Estimates, from a fitted model

# ML-estimated fundamental band gap [eV]; ML-estimated bulk modulus [gigapascals]
Rb0.64Cr5Tl0.36Se8: 0.72 55
CuP0.2As0.8S3 (P42/mnm): 1.7 28
GaTe0.9Se0.1: 1.6 33
As2Se5 (diarsenic pentaselenide): 1.8 14
CaLi0.99Yb0.01As: 1.7 47
Na2Ga2SiS6: 3.6 29
AlCd2NaTe4: 1.9 31
Na2AgF2I: 3.5 36
Li4Sn2Te3O14: 4.0 100
SnSO: 2.4 60
Li0.8Zn0.1Si1.9Ga0.2N3: 5.7 180
ZrAl4O8: 6.2 180
Ag7GeTe5H: 0.64 39
Rb2.94Cs0.06NaW2O8 (P-3m1): 5.6 31
TbAs0.96V0.04O4: 5.0 130
Sr3SiAs2Se8: 1.6 33
Sr2BiVO6: 2.9 57
RbAgZrS3: 1.8 38
Li3InP2: 1.8 46
Sn2SbS0.88Se1.12I3: 1.6 21
NiB2S4: 1.6 61
AgSbW2S6: 1.3 40
Rb2DyCu3Te4: 1.2 30
Rb3PrBr6: 5.0 13